Estimates, from a fitted model

Each compound, then its ML-estimated energy gap [eV]
Ba₀.₃Mg₀.₇GeSb₂S₆, 2.1
LaAs₀.₉₉N₀.₀₁, 0.41
K₀.₀₅Li₀.₉₅B₃O₅, 7.6
Ti(WO₄)₂, 3.4
Cu₂OCl₁.₆F₀.₄, 2.0
Fe₀.₀₈GePt₀.₉₂Se, 0.67
Ca₂BBrO₃ (P2₁/c, monoclinic), 5.8
Cd₀.₄Ca₀.₆F₂, 8.2
Se0.96S0.04, 1.9
Rb₀.₆Cs₀.₄MnC₃N₃, 3.1
CrIn₂O₂F₄, 2.7
In0.88Ni0.12PO4, 4.6
Ag₃BSe₃, 1.8
Li₃ScGa₀.₀₈B₁.₉₂O₆, 6.3
Li2CdGeSe4, 2.2
Te₀.₈S₀.₂, 0.67
LiCaGaF₆, 10.3
TeMo₃S₇I₆, 1.3
BaGeS3, 3.1
FeS2C2O2, 2.8
Si₀.₂₅C₀.₇₅ (P6₃/mmc, hexagonal), 3.1
K₃V₂AsS₁₁, 1.7
Re₃PO₁₂, 3.1
SrLa2NiO5 (Immm), 2.5